A fitted model's guesses (not simulated directly):

When C8H16HgCoN12S8 in I-4 is calculated with ML-r2SCAN+rVV10 shifted to the HSE06 gap, the photovoltaic efficiency limit of a 0.5 μm film from direct optical transitions is 0.2 %.
When AcHTe in P6₃/mmc is calculated with ML-r2SCAN shifted to the HSE06 gap, the photovoltaic efficiency limit of a 0.5 μm film from direct optical transitions is 3.9 %.
We ran ML-r2SCAN+rVV10 shifted to the HSE06 gap on AgLaSe₃Sr in P2₁/m and found that its photovoltaic efficiency limit of a 0.5 μm film from direct optical transitions is 11.8 %.
We ran ML-r2SCAN shifted to the HSE06 gap with spin–orbit coupling on CsI₆SnY in P312 and found that its photovoltaic efficiency limit of a 0.5 μm film from direct optical transitions is 2.6 %.